Neural-network predictions for possibly hypothetical materials (not first-principles results):

| Compound | Symmetry | Functional | Highest polar longitudinal frequency [cm-1] |
|---|---|---|---|
| BaMg2OsH8 | P42/mmc | ML-DFT-r2SCAN | 1895 |